# Machine-learning estimates for materials that may not exist (not simulated directly)

With ML-HSE06, we obtain for CaO2 (Pa-3) an electronic permittivity of 2.76.

Calculations on LaPb3 deposited on SiGe(110) with ML-r²SCAN with HSE06 band edges (remark: this method failed a lab check) yield an electron barrier of 0.73 eV.

With ML-r²SCAN+rVV10 with HSE06 band edges, we obtain for Pnma GdGaO3(100) on P3221 SiO2(10-11), fit 2 (remark: 4f levels left out) a valence offset (film less substrate) of 1.15 eV.

Calculations on an O vacancy defect (Vac_O) in Ga3BO6 (R-3) (under the most favorable growth conditions for the defect) with ML-r²SCAN with HSE06 band edges (remark: further charges may be stable) yield a formation energy with Fermi level in mid gap of 0.64 eV.

With ML-r2SCAN, we obtain for Li2SeSO3 (R-3m) (at a temperature of 300 K) an isotopically pure lattice thermal conductivity of 2.86 W/(m K).

With ML-r²SCAN+rVV10, we obtain for WSi2(110) covered by Co(0001) (remark: this method failed a lab check) a work of separation of 4.39 J/m².

Calculations on SnO2-terminated BaSnO3(001) covered by TiN(001) with ML-r²SCAN+rVV10 with HSE06 band edges yield an electron barrier of -0.70 eV.

With ML-r2SCAN, we obtain for the (100) surface plane of ZrRhAg2 (I4/mmm) a work function of 4.27 eV.

Calculations on a-SiO2 with a largely disordered Ca3W overlayer with ML-r2SCAN (remark: a learned potential made the glass) yield a unrelaxed work of separation of 3.60 J/m².

Calculations on substitutional F on the Se site (F_Se) in Ga8SiSeO15 (P2/c) (under the most favorable growth conditions for the defect) with ML-r²SCAN+rVV10 with HSE06 band edges (remark: further charges may be stable) yield a formation energy with Fermi level in mid gap of 1.40 eV.

With ML-r²SCAN+rVV10, we obtain for trigonal Sm2O2S(0001)/cubic Si(100) (remark: this method failed a lab check) a work of separation of 1.16 J/m².

With ML-r2SCAN, we obtain for TiFeRhCo (I-4m2) a bulk modulus of 189 GPa.

Calculations on substitutional Zn on the Cu site (Zn_Cu) in Dy3CuGeSe7 (P6_3) (under the most favorable growth conditions for the defect) with ML-r²SCAN with HSE06 band edges (remark: further charges may be stable) yield a formation energy with Fermi level in mid gap of 0.58 eV.

Calculations on NiAs2 deposited on Ge(110) with ML-r²SCAN with HSE06 band edges (remark: this method failed a lab check) yield an electron barrier of 0.59 eV.

Calculations on Al6Ga2SbAs7 (F-43m) with ML-r²SCAN+rVV10 yield a bulk modulus of 74 GPa.

With ML-r2SCAN, we obtain for YGa4In (F-43m) a plasma frequency of 6.40 eV.

Calculations on amorphous B0.7Mg0.3O1.35 on 4H-SiC with ML-r²SCAN with hybrid band edges (remark: a learned potential made the glass; this method failed a lab check) yield an electron barrier of 2.36 eV.

With ML-r²SCAN+rVV10, we obtain for BaC2O2N4·3H2O (Pnma) a shear modulus of 12.9 GPa.

With ML-r²SCAN with HSE06 band edges, we obtain for V3Ir on Si(001), with segregated Se (remark: this method failed a lab check) an electron barrier of 0.46 eV.

Calculations on Ir3Ag (Pm) with ML-r2SCAN yield a bulk modulus of 265 GPa.

Calculations on IrSr on amorphous ZrO2 with 2 O/nm² between them with ML-r2SCAN (remark: a learned potential made the glass; this method failed a lab check) yield an effective work function of 3.54 eV.

With ML-r2SCAN, we obtain for Sr3HfGeO7 (I4mm) a shear modulus of 87 GPa.

Calculations on Ca4TmMg7H4Ru2 (P1) with ML-r2SCAN yield a plasma frequency of 2.66 eV.

Calculations on hexagonal GaN(11-20) covered by cubic Co2MnSi(110) with ML-r²SCAN+rVV10 with HSE06 band edges (remark: this method failed a lab check) yield an electron barrier of 1.06 eV.